Estimated by a model fitted to DFT

When cubic InAs(110) covered by cubic antiperovskite Na3OCl(110) is calculated with ML-predicted r2SCAN+rVV10, the work of separation is 1.08 J/m².

When Pm-3m ScRh3(100) on Fm-3m Ag(100) is calculated with ML-predicted r2SCAN+rVV10, the work of separation is 3.03 J/m².

We ran ML-predicted r2SCAN+rVV10 on tetragonal ZnGa2Te4(001) covered by cubic LaPd3(100) (remark: this method failed a lab check: work of separation) and found that its work of separation is 1.99 J/m².

When monoclinic Ni5Ge3(100) covered by B2 NdCd(110) is calculated with ML-predicted r2SCAN+rVV10, the work of separation is 3.01 J/m².

We ran ML-predicted r2SCAN+rVV10 on P63mc ZnO(10-10) on Fm-3m ScN(100) and found that its work of separation is 1.42 J/m².

When tetragonal Sr4As2O(001) covered by hexagonal Mn5Ge3(10-10) is calculated with ML-predicted r2SCAN+rVV10 (remark: this method failed a lab check: work of separation), the work of separation is 0.88 J/m².

We ran ML-predicted r2SCAN+rVV10 on I4/mmm Th2N2Te(101) on Cmm2 V2MoO8(010) and found that its work of separation is 1.54 J/m².

We ran ML-predicted r2SCAN+rVV10 on Ti(0001)/tetragonal zirconia-type ZrO2(101) (remark: this method failed a lab check: a work of adhesion's change between two substrates) and found that its work of separation is 2.89 J/m².